Machine-learning estimates, not calculations

Hf0.5Zr0.5O2 in hafnia's polar orthorhombic form, with Hf and Zr in alternate (001) planes, Mn_Hf substitution beside an Al_Hf substitution / ML-predicted HSE06 (remark: shallow levels aren't counted) / transition level below conduction band (+1/0) 4.7 eV
monoclinic ZrO2 (space group P21/c), Te substituting for O with Be at an interstitial site as its nearest neighbour / ML-estimated HSE06 (remark: shallow levels aren't counted) / 0/-2 ionization level above the VBM 5.06 eV
zinc-blende GaSb, one Si atom in place of a host Sb atom adjacent to the Fe-on-Ga substitution / ML-HSE06 / binding energy associated with Fe_Ga(-1) + Si_Sb(-1) + 2 h⁺ → Fe_Ga–Si_Sb(0) -0.04 eV
polar orthorhombic HfO2, B on Hf's site next to Mg on Hf's site / ML-HSE06 (remark: shallow levels aren't counted) / +1/0 charge-state transition energy above the VBM 0.81 eV
zinc-blende SiGe, Cd_Ge-V_Si complex, an ordered alloy / ML-HSE06 (remark: shallow levels aren't counted) / transition level above valence band (0/-1) 0.35 eV
C (space group Fd-3m), complex of substitutional N on the C sublattice and a Ni_i interstitial / ML-estimated HSE06 / pair binding energy (N_C(0) + Ni_i(0) → N_C–Ni_i(0)) 2.05 eV
α-quartz SiO2, extra Si atom between lattice sites with Si occupying one O site as its nearest neighbour / surrogate HSE06 (remark: shallow levels aren't counted) / +1/0 level relative to the VBM 4.55 eV
silicon, interstitial Cd atom [+2] / ML-predicted r2SCAN / rate-limiting migration barrier 0.51 eV
4H-SiC, interstitial O paired with the Ge_C substitutional defect at nearest-neighbour distance / surrogate HSE06 / binding energy (attraction positive) for Ge_C(0) + O_i(-2) → Ge_C–O_i(-2) 0.09 eV
α-Al2O3, As on Al's site next to interstitial O / surrogate HSE06 (remark: shallow levels aren't counted) / 0/-2 thermodynamic level (from VBM) 4.85 eV
bulk 2H-WS2, diffusing Mo interstitials carrying total charge +2 / estimated r2SCAN / long-range migration barrier 1.22 eV
periclase (MgO), nearest-neighbor pair of a V_Mg vacancy and substitutional fluorine on the oxygen sublattice / estimated HSE06 / binding energy at E_F = the conduction band's bottom 1.36 eV